formula; theory; remark; effective work function [eV]
Nb₃Ta gate electrode on ZrO₂, interfacial oxygen 7 nm⁻²; ML-r²SCAN; "a learned potential made the glass; this method failed a lab check"; 4.0
crystalline NbZrC₂ gate electrode on HfO₂, interfacial oxygen 4.5 nm⁻²; ML-r²SCAN; "a learned potential made the glass; this method failed a lab check"; 3.6